| Compound | Functional | Remark | Electron barrier from the first layer into the second [eV] |
|---|---|---|---|
| InxGa1−xP (x = 0.5)/InxAl1−xSb (x = 0.25) heterostructure, pseudomorphic on GaSb(110) | ML-HSE06+SOC | this method failed a lab check | 1.11 |
| In0.0625Al0.625Ga0.3125As/AlAs1−xPx (x = 0.875) heterostructure, pseudomorphic on GaAs(001) | ML-HSE06+SOC | this method failed a lab check | -0.58 |
| zinc selenide/In0.1875Al0.8125As0.5Sb0.5 heterostructure, pseudomorphic on AlSb(001) | ML-HSE06+SOC | this method failed a lab check | 0.68 |
| ZnxCd1−xTe (x = 0.0625)/CdSe1−xTex (x = 0.8125) heterostructure, pseudomorphic on CdTe(110) | ML-HSE06+SOC | this method failed a lab check | -0.25 |
| Si0.03125Ge0.875Sn0.09375/Ge on Si0.03125Ge0.96875(001) | ML-HSE06+SOC | this method failed a lab check | 0.05 |
| AlxGa1−xAs (x = 0.125)/Cd0.9375Mg0.0625S0.875Te0.125 heterostructure, pseudomorphic on InP(001) | ML-HSE06+SOC | this method failed a lab check | -0.24 |
| GaAs1−xPx (x = 0.6875)/aluminum arsenide heterostructure, pseudomorphic on GaP(110) | ML-HSE06+SOC | this method failed a lab check | -0.62 |
| Si0.9375Sn0.0625/Hg0.125Mg0.875S on Si0.59375Ge0.40625(001) | ML-HSE06+SOC | this method failed a lab check | 0.22 |